1. Mn2Bi2O7 (manganese bismuth oxide) (Fd-3m), O diffusion via vacancies, ion charge: -2, path: the easiest: ML-HSE06 on a learned potential's paths migration energy 0.81 eV
2. Nb4NiBiTe6S4 (P-4): ML-r²SCAN+rVV10 formation enthalpy -0.68 eV per atom
3. Ca2WO4 (calcium tungsten oxide) (I4/mmm), neutral missing W atom, W-rich regime: ML-r2SCAN defect formation energy 0.59 eV
4. film of trigonal GaPO4(0001) on tetragonal SnO2(110): ML-r²SCAN+rVV10 (remark: this method failed a lab check) interface separation energy 1.50 J/m²
5. strontium metavanadate(1-11) (P-1): ML-r²SCAN+U E_vac − E_VBM 7.46 eV
6. BaCdOTe (P63mc): ML-HSE06+D3 estimated Eg 2.58 eV
7. Br2ClCs3 (Immm): ML-r²SCAN+rVV10 hole mass 3.3 m₀
8. ScMg3Sn12 intermetallic (P4/mmm): ML-r2SCAN estimated Eg 0.00 eV
9. Sr4Te3 (strontium telluride) (Pm-3m): ML-r2SCAN estimated Eg 0.00 eV
10. Au8Ga intermetallic (I4/mmm), (101) slab: ML-r2SCAN work function φ 4.93 eV
11. C8H12ClN3O (P-1): ML-HSE06 estimated Eg 4.20 eV
12. CrPSe2Te2 (C2/m): ML-HSE06 estimated Eg 0.92 eV